Na8SiSb4 (Fd-3m), at 300 K
functional: ML-r²SCAN+rVV10
cutoff frequency for 90% of the phonon heat transport: 73.6 cm⁻¹

GdYO2Cl2 (P4mm), temp. 300 K
functional: ML-r2SCAN
cutoff frequency for 90% of the phonon heat transport: 424 cm⁻¹

TaMnSbAs2O12 (P1), temp. 300 K
functional: ML-r2SCAN
cutoff frequency for 90% of the phonon heat transport: 164 cm⁻¹

CuMnScSe3 (P2_1/m), temp. 300 K
functional: ML-r2SCAN
cutoff frequency for 90% of the phonon heat transport: 104 cm⁻¹

CaGa2GeO6 (Cc), temp. 300 K
functional: ML-r2SCAN
cutoff frequency for 90% of the phonon heat transport: 174 cm⁻¹

NaSr4SiS4 (Pban), temp. 300 K
functional: ML-r²SCAN+rVV10
cutoff frequency for 90% of the phonon heat transport: 108 cm⁻¹

Ba2La2Tc4O11 (Cmmm), temp. 300 K
functional: ML-r²SCAN+U
cutoff frequency for 90% of the phonon heat transport: 256 cm⁻¹

NaSnO(AsO4) (P-1), temp. 300 K
functional: ML-r²SCAN+U
cutoff frequency for 90% of the phonon heat transport: 261 cm⁻¹

BaHo2PdO5 (Pnma), temp. 300 K
functional: ML-r2SCAN
cutoff frequency for 90% of the phonon heat transport: 239 cm⁻¹

Sr3Ga2Sb2P2 (C2), at 300 K
functional: ML-r²SCAN+rVV10
cutoff frequency for 90% of the phonon heat transport: 98 cm⁻¹

Y2Mg7GeB4O18 (P-1), temp. 300 K
functional: ML-r2SCAN
cutoff frequency for 90% of the phonon heat transport: 196 cm⁻¹

Pb4SnS5 (R-3m), temp. 300 K
functional: ML-r²SCAN+rVV10
cutoff frequency for 90% of the phonon heat transport: 139 cm⁻¹

VO(AsO4) (Pnma), at 300 K
functional: ML-r2SCAN
cutoff frequency for 90% of the phonon heat transport: 238 cm⁻¹

Ca3Al2Si3O12 (Ia-3d), at 300 K
functional: ML-r2SCAN
cutoff frequency for 90% of the phonon heat transport: 237 cm⁻¹

Tc3NiCl3F11 (P2_1), temp. 300 K
functional: ML-r²SCAN+rVV10
cutoff frequency for 90% of the phonon heat transport: 112 cm⁻¹

Li4CaSi2S2 (P-3m1), temp. 300 K
functional: ML-r²SCAN+rVV10
cutoff frequency for 90% of the phonon heat transport: 204 cm⁻¹

Ag2In2Te3S (C2), temp. 300 K
functional: ML-r²SCAN+rVV10
cutoff frequency for 90% of the phonon heat transport: 65.7 cm⁻¹

BaSc2PtO5 (P4/mbm), temp. 300 K
functional: ML-r2SCAN
cutoff frequency for 90% of the phonon heat transport: 372 cm⁻¹

NbSe2Br2 (P-1), temp. 300 K
functional: ML-r²SCAN+rVV10
cutoff frequency for 90% of the phonon heat transport: 80 cm⁻¹

MgP2O6 (C2/c), temp. 300 K
functional: ML-r2SCAN
cutoff frequency for 90% of the phonon heat transport: 344 cm⁻¹

Li2CdTiO4 (P4_122), temp. 300 K
functional: ML-r²SCAN+U
cutoff frequency for 90% of the phonon heat transport: 160 cm⁻¹

CaAg2F8 (I422), temp. 300 K
functional: ML-r2SCAN
cutoff frequency for 90% of the phonon heat transport: 144 cm⁻¹

Ba5As4 (Cmce), temp. 300 K
functional: ML-r²SCAN+rVV10
cutoff frequency for 90% of the phonon heat transport: 87 cm⁻¹

C6H12PON3 (R3m), at 300 K
functional: ML-r2SCAN
cutoff frequency for 90% of the phonon heat transport: 130 cm⁻¹

PaSeBr2 (I4mm), temp. 300 K
functional: ML-r²SCAN+rVV10
cutoff frequency for 90% of the phonon heat transport: 107 cm⁻¹

Cu3NiAgAuF14 (P1), at 300 K
functional: ML-r²SCAN+U
cutoff frequency for 90% of the phonon heat transport: 153 cm⁻¹

Ba2TbTaO6 (I4/m), temp. 300 K
functional: ML-r2SCAN
cutoff frequency for 90% of the phonon heat transport: 316 cm⁻¹

MgV3SiO7 (R3m), temp. 300 K
functional: ML-r²SCAN+U
cutoff frequency for 90% of the phonon heat transport: 209 cm⁻¹

MgInPO5 (C2/c), at 300 K
functional: ML-r2SCAN
cutoff frequency for 90% of the phonon heat transport: 224 cm⁻¹

Ba3Hf2O7 (Fmm2), temp. 300 K
functional: ML-r2SCAN
cutoff frequency for 90% of the phonon heat transport: 259 cm⁻¹

RbBiO2 (C2/c), temp. 300 K
functional: ML-r2SCAN
cutoff frequency for 90% of the phonon heat transport: 239 cm⁻¹

YScGeN3O3 (Cm), at 300 K
functional: ML-r²SCAN+U
cutoff frequency for 90% of the phonon heat transport: 203 cm⁻¹